At the ML-r2SCAN+rVV10 with HSE06 band edges level, the rhombohedral barium hexafluorostannate (101̄0)/polar orthorhombic zirconia(110) interface, coincidence cell 2 shows a valence band offset ΔEv (positive if lower in ZrO₂) of -3.5 eV.
At the ML-r2SCAN+rVV10 with HSE06 band edges level, the silica(101) [P4₁2₁2]/γ-Ca₂GeO₄(010) interface shows a valence band offset ΔEv (positive if lower in Ca₂GeO₄) of -1.1 eV.
According to ML-r2SCAN+rVV10 with HSE06 band edges, Pnnm CaCl2(010) on F-43m CdSe(100) has a valence band offset ΔEv (positive if lower in CdSe) of -2.3 eV.
At the ML-r2SCAN+rVV10 with HSE06 band edges level, the t-HfO₂(100)/rhombohedral sodium bifluoride (011̄2) interface shows a valence band offset ΔEv (positive if lower in NaHF₂) of 3.8 eV.
According to ML-r2SCAN+rVV10 with HSE06 band edges, the rhombohedral KDyS₂(0001)/rhombohedral RbErO₂(0001) interface (remark: 4f levels left out) has a valence band offset ΔEv (positive if lower in RbErO₂) of 0.6 eV.
According to ML-r2SCAN+rVV10 with HSE06 band edges, the orthorhombic Ge₂ON₂(100)/tetragonal Si₃Ge(110) [diamond structure (100)] interface has a valence band offset ΔEv (positive if lower in Si₃Ge) of -2.4 eV.
At the ML-r2SCAN+rVV10 with HSE06 band edges level, the monoclinic bismuth vanadate (010)/rhombohedral barium hexafluorostannate (011̄2) interface shows a valence band offset ΔEv (positive if lower in BaSnF₆) of 3.3 eV.
According to ML-r2SCAN+rVV10 with HSE06 band edges, the cubic carbon(111)/rhombohedral aluminum fluoride (101̄4) interface has a valence band offset ΔEv (positive if lower in AlF₃) of 4.8 eV.
According to ML-r2SCAN+rVV10 with HSE06 band edges, the orthorhombic Gd₃NbO₇(100)/tetragonal InGaAs₂(100) [zincblende (110)] interface (remark: 4f levels left out) has a valence band offset ΔEv (positive if lower in InGaAs₂) of -3.1 eV.
At the ML-r2SCAN+rVV10 with HSE06 band edges level, Fddd BaAu2P4(001) on I4/mmm Dy2O2Te(103) (remark: 4f levels left out) shows a valence band offset ΔEv (positive if lower in Dy₂O₂Te) of 0.3 eV.
According to ML-r2SCAN+rVV10 with HSE06 band edges, the cubic aluminum arsenide (110)/trigonal BaMg₂As₂(101̄1) interface has a valence band offset ΔEv (positive if lower in BaMg₂As₂) of -0.4 eV.
According to ML-r2SCAN+rVV10 with HSE06 band edges, Pm-3m KMgF3(110) on Fm-3m Li2Se(110), fit 2 has a valence band offset ΔEv (positive if lower in Li₂Se) of -5.2 eV.
At the ML-r2SCAN+rVV10 with HSE06 band edges level, the zircon-type NbBO₄(110)/B1 magnesium oxide (100) interface shows a valence band offset ΔEv (positive if lower in MgO) of -1.7 eV.
According to ML-r2SCAN+rVV10 with HSE06 band edges, Fm-3m SrO(100) on Pmc21 ScAlN2(100) [wurtzite (11-20)] has a valence band offset ΔEv (positive if lower in ScAlN₂) of -1.8 eV.
According to ML-r2SCAN+rVV10 with HSE06 band edges, the tetragonal barium hydride iodide (001)/cubic Ca₃BiN(100) interface has a valence band offset ΔEv (positive if lower in Ca₃BiN) of -3.6 eV.
At the ML-r2SCAN+rVV10 with HSE06 band edges level, the tetragonal copper aluminum diselenide (110)/orthorhombic barium metaniobate (010) interface shows a valence band offset ΔEv (positive if lower in BaNb₂O₆) of 3.2 eV.